crystal & symmetry & system & method & remark & result \\
\hline
NaTa$_{0.75}$Nb$_{0.25}$O$_3$/LaScO$_3$ interface, coherently strained to (001)-oriented YInO$_3$ & - & - & an ML model of a dielectric-dependent hybrid with spin–orbit coupling & this method failed a lab check & barrier height for holes going from NaTa$_{0.75}$Nb$_{0.25}$O$_3$ to LaScO$_3$ 0.05 eV \\
K0.5Na0.5Ta0.5Nb0.5O3/SrZrO3 on SrTiO3(001) & - & - & an ML model of a dielectric-dependent hybrid with spin–orbit coupling & this method failed a lab check & barrier height for holes going from K$_{0.5}$Na$_{0.5}$Ta$_{0.5}$Nb$_{0.5}$O$_3$ to SrZrO$_3$ 0.27 eV \\
Mg3Ag4Se5S & P3m1 & - & ML-r²SCAN & - & modulus of rigidity (G) 13.2 GPa \\
β-Al$_{1.5}$In$_{0.25}$Ga$_{0.25}$O$_3$/β-Al$_{1.25}$In$_{0.5}$Ga$_{0.25}$O$_3$ interface, coherently strained to (010)-oriented β-Al$_{0.5}$In$_{0.25}$Ga$_{1.25}$O$_3$ & - & - & an ML model of a dielectric-dependent hybrid with spin–orbit coupling & this method failed a lab check & barrier height for holes going from β-Al$_{1.5}$In$_{0.25}$Ga$_{0.25}$O$_3$ to β-Al$_{1.25}$In$_{0.5}$Ga$_{0.25}$O$_3$ -0.05 eV \\
amorphous Si$_{25.3}$Ca$_{15.5}$O$_{45.6}$N$_{13.6}$ & - & - & ML-r²SCAN+rVV10 & a learned potential made the glass & formation energy -2.71 eV/atom \\
F-43m SiC(111)B on F-43m AlP(110) & - & - & ML-r²SCAN+rVV10 & this method failed a lab check & separation work 2.51 J m⁻² \\
NbN & P6$_3$/mmc, No. 194 & (10-13)-oriented surface & ML-r²SCAN & - & specific surface energy 2.47 J m⁻² \\
β-AlIn$_{0.25}$Ga$_{0.75}$O$_3$/β-AlIn$_{0.5}$Ga$_{0.5}$O$_3$ interface, coherently strained to (001)-oriented β-Al$_{0.5}$Ga$_{1.5}$O$_3$ & - & - & an ML model of a dielectric-dependent hybrid with spin–orbit coupling & this method failed a lab check & barrier height for electrons going from β-AlIn$_{0.25}$Ga$_{0.75}$O$_3$ to β-AlIn$_{0.5}$Ga$_{0.5}$O$_3$ -0.44 eV \\
orthorhombic AgCuS(001)/α-SrUO$_4$(01-12) heterostructure & - & - & ML-r²SCAN+rVV10 with HSE06 band edges & - & barrier height for holes going from AgCuS to SrUO$_4$ 2.46 eV \\
Ba$_3$MgNb$_{32}$O$_{56}$ & Pm, No. 6 & - & ML-HSE06 & - & estimated VBM–CBM gap 0.77 eV \\
YScAlGaTe$_6$ & Pnma, No. 62 & - & ML-r²SCAN & - & bulk modulus 26.8 GPa \\
Hf$_2$Ge$_3$ & Pmmn, No. 59 & (021)-oriented surface & ML-RPBE & - & E$_{ads}$ of OH (RPBE) -1.16 eV \\
Fm-3m ZrC(100) on Pnma SrZrO3(101) & - & - & ML-r²SCAN+rVV10 with HSE06 band edges & this method failed a lab check & Schottky barrier Φ$_n$ 2.01 eV \\
W2Nd2Mg3 & R-3m & - & ML-r²SCAN+rVV10 & - & bulk modulus 61 GPa \\
Ni(Zr) alloy at 400 K & - & - & ML-r²SCAN & - & GB segregation free energy -1.16 eV \\
amorphous Ga-doped SnO$_2$ (23 cation % Ga) & - & - & ML-r²SCAN+rVV10 & a learned potential made the glass & E 131 GPa \\
Ge & Im-3m & dilute Ta solute & ML-r²SCAN & - & E$_{sol}$ relative to the pure solute element 1.26 eV \\
LaSb2O & Pmn21 & - & ML-r²SCAN & - & E$_f$ -1.78 eV/atom \\
Ce(001) on TiSi-ended Ti5Si3(10−11) (Mn5Si3 structure) & - & - & ML-r²SCAN+rVV10 & this method failed a lab check & ideal work of separation (W$_{sep}$) 2.90 J m⁻² \\
Ta(110) on a Si$_3$N$_4$(0001) (α-silicon nitride type) substrate & - & - & ML-r²SCAN+rVV10 with HSE06 band edges & - & Schottky barrier Φ$_n$ 3.62 eV \\
La4VOS6 & P63mc & - & ML-HSE06 & - & estimated VBM–CBM gap 2.65 eV \\
amorphous La0.8Ti0.2O1.6 on GaN & - & - & ML-r²SCAN with hybrid band edges & a learned potential made the glass; this method failed a lab check & ΔE$_c$ (barrier for electrons) 1.81 eV \\
SiTiO$_4$ & I4$_1$/a, No. 88 & O vacancy (V$_\text{O}$) & ML-r²SCAN with HSE06 band edges & further charges may be stable & (0/+1) thermodynamic transition level above the valence band edge 3.71 eV \\
HfSn$_3$O$_8$ & Cmmm, No. 65 & O vacancy (V$_\text{O}$) & an ML model of the study of a defect (r²SCAN, against HSE06's band edges) & further charges may be stable & formation energy of the defect with the Fermi level at mid-gap, under growth conditions that favour it 0.54 eV \\